Formula	Space group	Method	Remark	Result
amorphous Sc0.7Tb0.3O1.5 on InGaAs2	-	ML-r2SCAN with hybrid band edges	a learned potential made the glass; this method failed a lab check; 4f levels left out	electron barrier 2.8 eV
Zn₄Mg₈Te₃Se₃S₆	R3m	ML-DFT (r2SCAN)	-	mean lattice thermal conductivity with one isotope of each element at 300 K by the Boltzmann equation in r2SCAN 10 W/(m K)